Q: What does ML-r2SCAN+rVV10 give for Ag2TlZn2 (R-3m, No. 166)?
A: The bulk modulus is 77 GPa.

Task: estimate the ML-r²SCAN result for elpasolite Cs2NaInF6.
Answer: hole mass 9.3 m_e